Neural-network predictions for known or invented materials.

When melt-quenched amorphous 34.7Al2O3·34.7Ga2O3·30.5TeO2 is calculated with ML-r²SCAN+rVV10 (remark: a learned potential made the glass), the energy of formation is -2.3 eV per atom.
When melt-quenched amorphous (La2O3)0.818(SiO2)0.182 is calculated with ML-r²SCAN+rVV10 (remark: a learned potential made the glass), the energy of formation is -3.6 eV per atom.
When melt-quenched amorphous 65.6HfO2·23.3SrO·11.1La2O3 is calculated with ML-r²SCAN+rVV10 (remark: a learned potential made the glass), the energy of formation is -3.7 eV per atom.
When melt-quenched amorphous Ge19Te15Se22S44 is calculated with ML-r²SCAN+rVV10 (remark: a learned potential made the glass), the energy of formation is -0.1 eV per atom.
We ran ML-r²SCAN+rVV10 on melt-quenched amorphous 81ZrO2·19Al2O3 (remark: a learned potential made the glass) and found that its energy of formation is -3.5 eV per atom.
We ran ML-r²SCAN+rVV10 on melt-quenched amorphous Sn9Ge36Sb9Te46 (remark: a learned potential made the glass) and found that its energy of formation is 0.0 eV per atom.
When amorphous In18Sb12Te70 is calculated with ML-r²SCAN+rVV10 (remark: a learned potential made the glass), the energy of formation is -0.1 eV per atom.
When a-Mo73B11P16 is calculated with ML-DFT-r2SCAN (remark: a learned potential made the glass), the energy of formation is -0.1 eV per atom.
We ran ML-r²SCAN+rVV10 on melt-quenched amorphous Hf0.73Zr0.27O1.128N0.581 (remark: a learned potential made the glass) and found that its energy of formation is -3.0 eV per atom.
When melt-quenched amorphous (La2O3)0.771(Al2O3)0.064(SiO2)0.11(ZrO2)0.055 is calculated with ML-r²SCAN+rVV10 (remark: a learned potential made the glass), the energy of formation is -3.6 eV per atom.
When melt-quenched amorphous 54.9HfO2·30.9TiO2·7.4Al2O3·6.9Sc2O3 is calculated with ML-r²SCAN+rVV10 (remark: a learned potential made the glass), the energy of formation is -3.6 eV per atom.
We ran ML-r²SCAN+rVV10 on melt-quenched amorphous 77.3SiO2·22.7Lu2O3 (remark: a learned potential made the glass) and found that its energy of formation is -3.2 eV per atom.